{"formula": "HfMgSb(001) surface", "sg": "#129", "xc": "ML-r²SCAN", "ΔE_O* (r2SCAN) [eV]": -0.92}
{"formula": "amorphous GeSiSbSe (atomic ratio Ge:Si:Sb:Se = 25:26:6:43)", "xc": "ML-r2SCAN+D3", "remark": "a learned potential made the glass", "predicted electronic gap not counting tail states [eV]": 1.48}
{"formula": "MgBi2BaO5", "sg": "#47", "xc": "ML-r2SCAN+rVV10", "bulk modulus K [GPa]": 70}
{"formula": "La3Sb2S3F9", "sg": "#1", "xc": "ML-r2SCAN+rVV10", "me* [m₀]": 1.15}
{"formula": "RhZnCa", "sg": "#187", "xc": "ML-PBEsol", "bulk modulus K [GPa]": 75}
{"formula": "ordered Mg0.25Zn0.75O", "sg": "#31", "case": "Li_Mg, in the growth environment that most promotes this defect", "xc": "ML-r2SCAN with HSE06 band edges", "remark": "further charges may be stable", "formation energy with the Fermi level at midgap [eV]": 0.73}
{"formula": "Ca3BN3", "sg": "#123", "case": "Ni_Ca", "xc": "ML-r2SCAN with HSE06 band edges", "remark": "further charges may be stable", "acceptor ionization energy (-1/0) [eV]": 0.70}
{"formula": "Zr3Ga4O12", "sg": "#125", "xc": "ML-r²SCAN", "remark": "without LO-TO splitting", "top zone-centre optical mode [cm^-1]": 808}
{"formula": "Rb2SiCl6", "sg": "#225", "xc": "ML-HSE06", "high-frequency dielectric constant ε∞": 2.71}
{"formula": "Y3Ge5 contact to β-Ga2O3(100)", "xc": "ML-r²SCAN", "interfacial energy [J/m2]": -3.19}
{"formula": "In0.3125Ga0.6875As0.8125P0.1875/Hg0.125Zn0.875Se0.1875Te0.8125 heterojunction on a (110) Ge0.875Sn0.125 substrate", "xc": "ML-HSE06 + SOC", "remark": "this method failed a lab check", "valence band offset (In0.3125Ga0.6875As0.8125P0.1875 relative to Hg0.125Zn0.875Se0.1875Te0.8125) [eV]": -0.24}
{"formula": "Ru", "sg": "P63/mmc", "case": "dilute Mn solute", "xc": "ML-r²SCAN", "solution enthalpy referenced to the pure solute element [eV]": 0.14}